| Formula | Space group | Functional | Electron-phonon resistivity at 300 K [uOhm cm] |
|---|---|---|---|
| In2Ga6SbAs7 | F-43m, cubic | ML-r2SCAN | 35 |
| Tb2SiGePt2 | P213 | ML-PBEsol+SOC | 78 |
| Mo3Sn7 | Im-3m, cubic | ML-PBEsol+SOC | 160 |
| YAu2Si2 | P4/nmm, tetragonal | ML-PBEsol | 25 |
| Pd3N7 | Pm, monoclinic | ML-r2SCAN | 55 |
| Hf3Zn2Cu4 | P6/mmm, hexagonal | ML-r2SCAN | 34 |
| Ca3O | Pmma | ML-r2SCAN | 17 |
| GdZrNi2Ga2 | P-6m2, hexagonal | ML-r2SCAN | 43 |
| Y2Ta5Nb4Ge6Rh3 | P-6m2, hexagonal | ML-r2SCAN | 82 |
| HfSiAs | P4/nmm, tetragonal | ML-PBEsol+SOC | 19 |
| Cd4ZrN5 | R-3m | ML-r2SCAN | 65 |
| Mn7CoCu16Ni5Rh35 | P1, triclinic | ML-PBEsol | 37 |